Estimates for ideal, clean interfaces

Compound & Method & Remark & W$_{sep}$ [J/m2] \\
\hline
Nb(110) deposited on andalusite-structured Al$_2$SiO$_5$(101) & surrogate r2SCAN+rVV10 & this method failed a lab check: a work of adhesion's change between two substrates & 1.59 \\
trigonal Zr$_5$Te$_6$(10$\bar{1}$1)/chalcopyrite MgGeAs$_2$(001) junction & surrogate r2SCAN+rVV10 & this method failed a lab check: work of separation & 1.04 \\
rhombohedral CuInO$_2$(01$\bar{1}$2)/trigonal TiS$_2$(0001) junction & surrogate r2SCAN+rVV10 & - & 0.68 \\
cubic C(100)/rhombohedral NaInS$_2$(10$\bar{1}$4) junction & surrogate r2SCAN+rVV10 & - & 1.72 \\
tetragonal ZrH$_2$(101)/antifluorite Ir$_2$P(111) junction & surrogate r2SCAN+rVV10 & - & 3.12 \\
Pm-3m ErMg(100) on P63/mmc TiSe(10-10) & surrogate r2SCAN+rVV10 & - & 2.02 \\
CsCl-type HoHg(110)/rhombohedral KPrS$_2$(10$\bar{1}$4) junction & surrogate r2SCAN+rVV10 & this method failed a lab check: work of separation & 0.92 \\
Na(110) deposited on β-YF3-structured YF$_3$(001) & surrogate r2SCAN+rVV10 & this method failed a lab check: a work of adhesion's change between two substrates & 0.66 \\
loellingite FeAs$_2$(001)/4H SiC(0001)B junction & surrogate r2SCAN+rVV10 & - & 2.99 \\
zircon-type YVO$_4$(100)/trigonal HfS$_2$(0001) junction & surrogate r2SCAN+rVV10 & - & 0.34 \\
fcc Pd(111)/trigonal CaMg$_2$As$_2$(0001) junction & surrogate r2SCAN+rVV10 & this method failed a lab check: work of separation & 2.1 \\
hexagonal Ru(10$\bar{1}$1)/trigonal Ta$_2$C(0001) junction & surrogate r2SCAN+rVV10 & - & 6.18 \\
cubic GeTe(110)/cubic Li$_2$AgSb(110) junction & surrogate r2SCAN+rVV10 & - & 0.63 \\
monoclinic Al$_2$O$_3$(100)/tetragonal BaHfN$_2$(001) junction & surrogate r2SCAN+rVV10 & - & 0.69 \\
A15 Nb$_3$Au(100)/cubic MgS(100) junction & surrogate r2SCAN+rVV10 & this method failed a lab check: work of separation & 1.48 \\
Pbam Bi2Al4O9(100) on Pnma LaFeO3(100) & surrogate r2SCAN+rVV10 & - & 0.85 \\